Estimates, from a fitted model

# ML-estimated highest zone-centre phonon frequency [meV]; ML-estimated bulk modulus [gigapascals]; ML-estimated enthalpy of formation from the elements [eV per atom]
Mg2As0.6P1.4O7 | 150 110 -2.7
K2GeO3 (potassium metagermanate) [C2/c] | 98.0 46 -2.1
Eu2S3 | 35.1 80 -2.2
Cs6Pr2AlCl15 | 42.7 17 -2.4
TaCr2Se4 | 35.4 66 -0.8
RbIn0.25Ga0.75S2 | 50.6 27 -1.2
La2.7Bi0.3ReO8 | 108 120 -2.9
PtAs2O7 | 108 80 -1.1
FeAsO | 69.9 150 -1.0
Na3V2I9 | 30.5 13 -1.0
Ba2PN3 | 131 80 -1.2
Cd0.1Zn0.9Se | 28.0 63 -0.8
LiSn2As2 | 35.5 46 -0.30
Ir0.985B0.015 | 28.0 360 0.01
TeAsS3 | 49.2 23 -0.06
Nb2SbS10 | 66.0 15 -0.60
Nd2MnNiO6 | 79.6 170 -2.8
Sm1.8Yb0.2Te3 | 20.3 56 -1.6
CaTa5O12 [R-3m] | 107 190 -3.1
KNbSi3O9 | 143 64 -3.0
CsSr2Br5 | 20.4 17 -2.4
Hf0.96W0.04I3 | 24.4 16 -1.0
Hf0.04Zr0.96SiO4 | 125 230 -3.5
CuS5Au | 56.5 35 -0.06
SrBaHf2F12 | 75.1 48 -4.1
TlIF6 | 72.7 14 -1.6
Cs5Sn3IrBr6Cl9 | 38.5 12 -1.5
MgN3 | 271 42 -0.05
Na6Te2O7 | 81.0 37 -1.7
Y5TaO10 | 96.9 160 -3.8
Hf0.005Tl1.995O3 | 71.6 150 -0.8
PCoSO7 | 190 57 -1.8